# Machine-learning estimates for materials that may not exist (not first-principles results)

Sr7Hf(BO3)6 (R-3), interstitial O by ML-hybrid DFT (HSE06) (remark: further charges may be stable) → transition level above valence band (0/-1) 2.4 eV
CuRuO4 (#30) by ML-DFT (r2SCAN) (remark: without LO-TO splitting) → highest zone-center phonon 726 cm-1
CsCl-type PrCd(110)/rhombohedral MgTiO3(10-14) by ML-r2SCAN+rVV10 (remark: this method failed a lab check) → work of separation 1.4 J/m²
BeAl2O4(101)/Ga(010) interface by ML-r2SCAN+rVV10 with HSE06 band edges → electron barrier 4.2 eV
C4H16Br3CeO4 (P-1) by ML-r2SCAN+rVV10 → shear modulus 8 GPa
NaYTe2PtSe2 (#194) by ML-r2SCANh → electronic permittivity 9
La5In5Cu2Sn3 (#72) by ML-DFT (r2SCAN) → plasma frequency 2.1 eV
YTaO4 (P2/c), W on Ta's site by ML-hybrid DFT (HSE06) (remark: further charges may be stable) → transition level above valence band (+1/0) 3.8 eV
Tl2PbZrS4 (#15) by ML-r2SCAN+rVV10 → bulk modulus 51 GPa
amorphous As45Ge14S36Te5 by an ML model of a learned potential → density 3.7 g/cm³
LiBe3ClOF8 (#146) by ML-r2SCAN+D3 → shear modulus 11 GPa
Ni2PtSr (I4/mcm) by ML-DFT (r2SCAN) → shear modulus 43 GPa
β-Al0.25In0.25Ga1.5O3/β-(Al0.625Ga0.375)2O3 heterojunction, (−201) orientation, at the in-plane lattice constant of β-Al1.5In0.5O3 by an ML model of a dielectric-dependent hybrid+SOC (remark: this method failed a lab check) → hole barrier from the first layer into the second 0.4 eV
BaSbF (P21/m) by ML-DFT (r2SCAN) → formation energy -2.5 eV/atom
non-crystalline Se0.41As0.24Ge0.19Te0.16 by ML-r2SCAN+rVV10 (remark: a learned potential made the glass) → density 4.6 g/cm³
CuZn2F5 (P3m1), Ni on Cu's site by ML-DD-RSH-CAM (remark: further charges may be stable) → transition level above valence band (+1/0) 3.8 eV